Rough figures, taken from calculations and perturbed at random

approximate HSE06 predicts that a complex of a Te vacancy and a V_Te vacancy in zinc-blende ZnTe (remark: v_Te–v_Te can rearrange into a lower defect) has a position of the +2/0 level above the VBM of 1.61 eV.